ML-DFT-r2SCAN predicts that Mn16Zn12Ru2WAu3 in P-62m has a reflectance (633 nm) of 58.1 %.